Learned estimates of DFT results for possibly hypothetical materials:

ML-DFT-r2SCAN predicts that the a-SiO2/a-HfO2 heterostructure with a ternary oxide interlayer of 75 cation% Te and 25 cation% Sm (remark: a learned potential made the glass; this method failed a lab check; the HfO2 is largely crystalline) has a threshold shift of -0.700 V.